These calculated values have been blurred a little, so none is exact.

The value we adopt for the approximate DFT-HSE06 binding energy (positive if they attract) (between neutral defects) of C on N's site next to Mg on B's site in BN (F-43m) is 1.32 eV.
The predicted binding energy (positive if they attract) (between neutral defects) for substitutional hafnium on the zirconium site neighboring a hydrogen interstitial (Hf_{Zr}–H_{i}) in monoclinic ZrO2 (P21/c), using approximate DFT-HSE06, is -0.20 eV.
The approximate DFT-HSE06 value of the binding energy (positive if they attract) (between neutral defects) for a copper vacancy neighboring an oxygen vacancy (V_{Cu}–V_{O}) in cuprite (Cu2O) (remark: the host may rearrange around v_Cu(0)) is about -0.1 eV.
In approximate DFT-HSE06, the binding energy (positive if they attract) (between neutral defects) associated with a substitutional arsenic atom neighboring a substitutional antimony atom (As_{Ge}–Sb_{Ge}) in diamond-cubic Ge is 0.44 eV.
At the approximate DFT-HSE06 level, the binding energy (positive if they attract) (between neutral defects) for a gallium-on-antimony antisite neighboring an antimony vacancy (Ga_{Sb}–V_{Sb}) in zinc-blende GaSb (F-43m) (remark: Ga_Sb–v_Sb(0) may not be converged; Ga_Sb–v_Sb can rearrange into a lower defect; Ga_Sb(0) may not be converged; v_Sb can rearrange into a lower defect) is 1.0 eV.
For substitutional carbon on the silicon site neighboring substitutional nitrogen on the oxygen site (C_{Si}–N_{O}) in low quartz (SiO2), the binding energy (positive if they attract) (between neutral defects) expected from approximate DFT-HSE06 is 0.9 eV.
